Machine-learning estimates:

When Na-doped Au at 550 K is calculated with ML-DFT-r2SCAN, the intergranular segregation free energy is -0.24 eV.

We ran ML-DFT-r2SCAN on Sc-doped Rh at 550 K and found that its intergranular segregation free energy is -0.48 eV.

We ran ML-DFT-r2SCAN on Mn-doped Ni at 650 K and found that its intergranular segregation free energy is -0.21 eV.

We ran ML-DFT-r2SCAN on Au-doped Pd at 500 K and found that its intergranular segregation free energy is -0.17 eV.

We ran ML-DFT-r2SCAN on Be-doped Al at 550 K and found that its intergranular segregation free energy is -0.38 eV.

When Sr-doped Ag at 600 K is calculated with ML-DFT-r2SCAN, the intergranular segregation free energy is -0.90 eV.

When nitrogen in hexagonal close-packed cobalt at 400 K is calculated with ML-DFT-r2SCAN, the intergranular segregation free energy is -0.58 eV.

When Al-doped Rh at 450 K is calculated with ML-DFT-r2SCAN, the intergranular segregation free energy is -0.19 eV.

When Ti-doped Ni at 500 K is calculated with ML-DFT-r2SCAN, the intergranular segregation free energy is -0.41 eV.

We ran ML-DFT-r2SCAN on Sr in Mo at 550 K and found that its intergranular segregation free energy is -2.24 eV.

When Ba-doped Mo at 500 K is calculated with ML-DFT-r2SCAN, the intergranular segregation free energy is -2.56 eV.

When Fe-doped Co at 600 K is calculated with ML-DFT-r2SCAN, the intergranular segregation free energy is -0.15 eV.

We ran ML-DFT-r2SCAN on In in Ru at 450 K and found that its intergranular segregation free energy is -0.75 eV.

When I-doped W at 600 K is calculated with ML-DFT-r2SCAN, the intergranular segregation free energy is -2.36 eV.

We ran ML-DFT-r2SCAN on Nb-doped W at 400 K and found that its intergranular segregation free energy is -0.39 eV.